Values estimated by a neural network (not calculations)

With ML-r²SCAN, we obtain for cubic MgZrCoRh intermetallic [F-43m] a universal elastic anisotropy index of 0.142.
Calculations on Co58Zr6B36 glass with ML-r²SCAN (remark: a learned potential made the glass) yield an average coordination number of 11.6.
With ML-r²SCAN, we obtain for tetragonal Sc6AsP2S3 [P4mm] a color coordinate L* of 57.8.
Calculations on orthorhombic Nb14AlTc2Ru16Au7 [Cmmm] with ML-r²SCAN yield an imaginary dielectric function ε2 (interband only) at 1.5 eV of 37.8.
Calculations on LaGeBO5 [P31] with ML-r2SCAN shifted to the HSE06 gap yield a birefringence at 589 nm of 0.0220.
With ML-r2SCAN+rVV10, against HSE06's band edges, we obtain for Na at the Mg position in tetragonal ordered Mg1.5Zn0.5BeS3 [I-42d] a deepest defect level measured from the nearest band edge of 0.98 eV.
Calculations on tetragonal Ta5VMo4 intermetallic [P4/mmm] with ML-r²SCAN yield an elastic tensor component C33 of 346 GPa.
Calculations on monoclinic ruthenium titanium telluride RuTiTe [C2/c] with ML-r²SCAN yield an E_coh per atom of 4.99 eV/atom.